Machine-learning estimates, not calculations

Formula & Theory & Remark & Result \\
\hline
P63/mmc Ti(10-11) on Fm-3m Ac(100) & ML-r2SCAN+rVV10 & - & interface separation energy 2.26 J m⁻² \\
Pnma Ru4Si3(001) on F-43m ScAuSn(100) & ML-r2SCAN+rVV10 & this method failed a lab check: work of separation & interface separation energy 2.61 J m⁻² \\
hexagonal NbN(101̄0)/C40 NbGe₂(101̄0) stack & ML-r2SCAN+rVV10 & - & interface separation energy 2.06 J m⁻² \\
trigonal Co₂AlSi₂(112̄0)/fcc Pd(100) stack & ML-r2SCAN+rVV10 & - & interface separation energy 4.07 J m⁻² \\
Fm-3m Ag(111) on Pnma IrGe(001) & ML-r2SCAN+rVV10 & - & interface separation energy 2.05 J m⁻² \\
hexagonal Re(0001)/orthorhombic Y₃GaO₆(110) stack & ML-r2SCAN+rVV10 & this method failed a lab check: work of separation & interface separation energy 1.17 J m⁻² \\
YSi(111)/Ta(110) interface & ML-r2SCAN+rVV10 & this method has passed no lab check, and failed one on pairs that react & work of interfacial separation per unit area 3.16 J m⁻² \\
Cmcm ZrSi2(010) on F-43m VFeSb(100) & ML-r2SCAN+rVV10 & this method failed a lab check: work of separation & interface separation energy 3.48 J m⁻² \\
cubic YPd₃(110)/orthorhombic Bi₂TeO₅(100) stack & ML-r2SCAN+rVV10 & this method failed a lab check: work of separation & interface separation energy 1.27 J m⁻² \\
cubic CoCr₂O₄(110)/cubic CsAu(110) stack & ML-r2SCAN+rVV10 & - & interface separation energy 1.11 J m⁻² \\
α-Ti₃SiC₂(0001)/cubic Na₂S(110) stack & ML-r2SCAN+rVV10 & this method failed a lab check: work of separation & interface separation energy 1.5 J m⁻² \\
I41/amd WB(112) on Fm-3m Al(100) & ML-r2SCAN+rVV10 & - & interface separation energy 3.07 J m⁻² \\